amorphous Si0.63B0.27La0.1O0.71N0.74 | ML-DFT (r2SCAN) (remark: a learned potential made the glass) | low-frequency dielectric constant: 7.8
amorphous Si0.8Te0.2O0.8N0.8 | ML-DFT (r2SCAN) (remark: a learned potential made the glass) | low-frequency dielectric constant: 8.2